Formula  Symmetry  Case  Theory  Remark  Result
amorphous Si96Cr4 oxynitride with 58% N  -  -  ML-r2SCAN with HSE06's shift  a learned potential made the glass; this method failed a lab check  refractive index at 633 nm 1.844
monoclinic zinc beryllium oxide (Zn3Be2O5)  Cm, No. 8  -  ML-HSE  -  estimated least direct gap with spin-orbit coupling 3.80 eV
rhombohedral nickel tin fluoride (NiSnF6)  R-3, No. 148  at 300 K  ML-r²SCAN  -  median speed (heat carriers) 2.86 km/s
tetragonal lithium lanthanum selenide (LiLa3Se4)  I4/mmm, No. 139  -  ML-r²SCAN  -  colour CIELAB (L*) 42.7
rhombohedral K5HCl4  R-3m, No. 166  -  ML-r2SCAN+rVV10  -  universal anisotropy index 0.38
monoclinic titanium iridium bismuth arsenide (Ti2Ir2BiAs)  Pm, No. 6  tin-on-arsenic substitution, in the growth that favours it most  ML-r2SCAN with HSE06 band edges  further charges may be stable  formation energy with Fermi level at valence band top (charge 0) 0.13 eV
RbNa2SnF8  P2/m  -  ML-r2SCAN shifted to the HSE06 gap  -  estimated onset above band gap 0.077 eV
tetragonal SrZn4Cu6Si4Au  P4/mmm, No. 123  -  ML-r²SCAN  -  estimated band gap with spin-orbit coupling 0.00 eV